| formula | space group | functional | static dielectric constant |
|---|---|---|---|
| Dy2Ir2O7 | Fd-3m | ML-r2SCANh | 17 |
| wurtzite-stannite Ag2HgSnS4 | - | ML-r²SCAN | 13 |
| gadolinium orthoborate | R-3c | ML-r²SCAN | 14 |
| Sc9O3N7 | Cm | ML-r²SCAN | 34 |
| Rb6U2Mo4O21 | P-1 | ML-r²SCAN | 8 |
| gadolinium disilicate | P4_12_12 | ML-r²SCAN | 11 |
| PrNdMo2P6 | R3 | ML-r2SCANh | 33 |
| YCrF6 | Pccm | ML-PBEsol+U | 6.4 |
| AcCrB4W2O12 | P1 | ML-r2SCAN+U and HSE06 | 10 |
| TlCdIn2SbSe4 | P1 | ML-r2SCAN+rVV10 | 15 |
| MgSi3S2 | Pm | ML-r²SCAN | 10 |
| CuSi3H2S2O11 | Cm | ML-r²SCAN | 4.7 |
| LiGdTi2O6 | Pmc21 | ML-r2SCAN+U, with HSE06's ε∞ | 38 |
| LiHgAsO4 | R-3m | ML-r²SCAN | 10 |
| Y6ZnSi2Se14 | P3 | ML-r²SCAN | 19 |
| ordered Hg0.5Zn0.5SiP2 | I-4 | ML-r2SCANh | 12 |
| RbIn4Br5 | I4/m | ML-r2SCAN and r2SCAN+rVV10 | 28 |
| UW4Te11O48 | Pc | ML-r²SCAN | 18 |
| GaCo2F9 | C2 | ML-r2SCAN+U and HSE06 | 8 |
| RbNi3O8 | C2/m | ML-r2SCAN+U and HSE06 | 8 |
| BaKScTe3 | P-1 | ML-r2SCAN and r2SCAN+rVV10 | 13 |
| Ca2Pd3O5 | Cmmm | ML-r2SCAN and HSE06 | 12 |
| SmNiSb | F-43m | ML-r²SCAN | 21 |
| Ca2NiTeO6 | I-42m | ML-r2SCAN and HSE06 | 13 |